Calculated results with some random noise added

Calculations on the complex formed by F replacing O and an O vacancy defect in HfO2 (hafnium oxide) (Pca21, orthorhombic) with approximate HSE06 yield an association energy for Fermi level at the host's own trapped hole's level (energy cost of separating the pair) of -0.51 eV.
Calculations on the complex formed by N replacing C and F in an interstitial position in 4H-SiC with approximate HSE06 yield an association energy for (N_C-F_i)^2+ formed from N_C^+ + F_i^+ (energy cost of separating the pair) of -0.25 eV.
With approximate HSE06, we obtain for the complex formed by C replacing O and N replacing O in alpha-Al2O3 (R-3c, rhombohedral) an association energy for (C_O-N_O)^0 formed from C_O^0 + N_O^0 (energy cost of separating the pair) of 2.02 eV.